ML-DFT-HSE06 gives cubic K$_{2}$Pb$_{2}$S$_{3}$ in I2$_{1}$3, No. 199 an estimated direct band gap with SOC of 1.53 eV.
ML-DFT-r2SCAN gives Ca7SnPb6 in Amm2 an ε$_{2}$^inter(0.75 eV) of 18.5.
ML-DFT-r2SCAN gives Ag3AsS4 in P-43m an elastic modulus (E) of 30.5 GPa.
ML-DFT-r2SCAN gives hexagonal LaAlSb in P$\bar{6}$m2, No. 187 a L* value of 72.6.
ML-DFT-r2SCAN gives Ni2TaSi in Cmcm a log-log slope of magnetic moment versus volume of 3.53.
ML-r2SCAN shifted to the HSE06 gap gives tetragonal Sr$_{3}$Lu$_{2}$O$_{6}$ in I4/mmm, No. 139 an estimated absorption onset energy minus bandgap of 0.684 eV.
ML-DFT-r2SCAN predicts that HfNi9Ga2 in P4/mmm has a lowest plasmon energy ħω_pl of 16.3 eV.
ML-DFT-r2SCAN predicts that cubic LaNiPt$_{6}$ in Fm$\bar{3}$m, No. 225 has an unsigned degree of spin polarisation at E$_{F}$ of 1.8 %.